# Predictions of a model fitted to DFT for materials that may not exist

When rhombohedral scandium trifluoride (space group #167) (temp. 300 K) is calculated with ML-r2SCAN, the lattice thermal diffusivity is 1.79 mm²/s.
When orthorhombic Ca2ZnAs2 (space group #62) (temp. 300 K) is calculated with ML-r²SCAN+rVV10, the lattice thermal diffusivity is 1.19 mm²/s.
We ran ML-r2SCAN on monoclinic BaRaO3 (space group #12) (temp. 300 K) and found that its lattice thermal diffusivity is 0.70 mm²/s.
When Ni2Ga2O5 (space group C2/m) (at 300 K) is calculated with ML-r²SCAN+U, the lattice thermal diffusivity is 5.7 mm²/s.
When tetragonal RbSr4Bi3O (space group #140) (temp. 300 K) is calculated with ML-r²SCAN+rVV10, the lattice thermal diffusivity is 1.18 mm²/s.
When Sr3ZnPdO6 (space group R-3c) (at 300 K) is calculated with ML-r2SCAN, the lattice thermal diffusivity is 0.94 mm²/s.
We ran ML-r2SCAN on trigonal CSi3O8 (space group #154) (temp. 300 K) and found that its lattice thermal diffusivity is 1.65 mm²/s.
We ran ML-r2SCAN on monoclinic La2N2Bi (space group #15) (temp. 300 K) and found that its lattice thermal diffusivity is 1.84 mm²/s.